Bi1 Li1 S2 in #156, Li/Bi site exchange, charge: 0
functional: ML-DFT-r2SCAN
formation energy of a close antisite pair: 0.56 eV

O2 Pt1 in #164, Pt/O site exchange, charge: 0
functional: ML-r2SCAN+rVV10
formation energy of a close antisite pair: 7.73 eV

CuRhSnO6 in P-31c
functional: ML-DFT-r2SCAN
predicted electronic band gap: 0.00 eV

Ti2In5 contact on ZnTe(110)
functional: ML-r2SCAN with HSE06 band edges
remark: this method failed a lab check
Schottky barrier Φ_n: 1.15 eV

TiSi2(001) (Fddd) deposited on HgF2(110)
functional: ML-r2SCAN+rVV10 with HSE06 band edges
remark: this method failed a lab check
Schottky barrier Φ_n: -0.23 eV

Nb5AlP2 in I4/mcm, (100) surface
functional: ML-DFT-r2SCAN
electron work function: 4.08 eV

In0.75Ga0.25As0.4375P0.5625/InxGa1−xAs (x = 0.125) heterojunction on a (001) AlAs0.125Sb0.875 substrate
functional: ML-HSE06 + spin-orbit coupling
remark: this method failed a lab check
E_c(In0.125Ga0.875As) - E_c(In0.75Ga0.25As0.4375P0.5625): -0.12 eV

N4 Sn2 Ta1 Y1 in #121, carbon at the nitrogen position
functional: ML-DFT-HSE06
remark: further charges may be stable
(0/-1) charge transition level above the VBM: 0.21 eV